Estimates for ideal, clean interfaces

crystal; method; remark; work of interfacial separation [J m-2]
PdTe(10-10) grown on HoN(100); ML-estimated r2SCAN+rVV10; this method failed a lab check: work of separation; 0.8
TiRe(110) grown on MgF2(110); ML-estimated r2SCAN+rVV10; this method failed a lab check: work of separation; 0.8
Ti3AlN(110) grown on Ga2AsP(112) [zincblende (110)]; ML-estimated r2SCAN+rVV10; this method failed a lab check: work of separation; 3
Pnma TiB(001) on Fm-3m Co(100); ML-estimated r2SCAN+rVV10; -; 4.4
ZrGe(001) grown on TaB(111); ML-estimated r2SCAN+rVV10; -; 3.1
Ni3P(100) grown on ScPt(110); ML-estimated r2SCAN+rVV10; -; 3.1
Pm-3m Cu3Au(100) on R3m GeTe(11-20); ML-estimated r2SCAN+rVV10; this method failed a lab check: work of separation; 1.7
TaAs(001) grown on Ta(110); ML-estimated r2SCAN+rVV10; -; 5.2
PbClF(001) grown on K2SiF6(111); ML-estimated r2SCAN+rVV10; -; 0.2
NbB2(10-11) grown on InAs(110); ML-estimated r2SCAN+rVV10; this method failed a lab check: work of separation; 1.3
C2/m TaSb2(001) on Fd-3m LaNi2(111); ML-estimated r2SCAN+rVV10; -; 2.5
Fe3C(110) grown on TiRu(100); ML-estimated r2SCAN+rVV10; -; 4.5